Surrogate-model predictions

- polar orthorhombic HfO2 (space group Pca21), Sc on Hf's site next to Sn on Hf's site: ML-HSE06 pair binding energy at total charge 0 0.08 eV